Estimated by a model fitted to DFT

P4/mbm Mo3B2(100) on Fm-3m RbH(110)
functional: ML-r2SCAN+rVV10
remark: this method failed a lab check: work of separation
work of separation: 1.56 J/m²

Sn(100)/Si-terminated caesium chloride-type RuSi(111) interface
functional: ML-r2SCAN+rVV10
remark: this method has passed no lab check, and failed one on pairs that react
work of separation: 1.57 J/m²

rhombohedral ZnTiO₃(0001) covered by tetragonal Zr₂Ni(110)
functional: ML-r2SCAN+rVV10
remark: this method failed a lab check: work of separation
work of separation: 3.9 J/m²

Fd-3m YIr2(100) on P63/mmc Ti(0001)
functional: ML-r2SCAN+rVV10
work of separation: 5.11 J/m²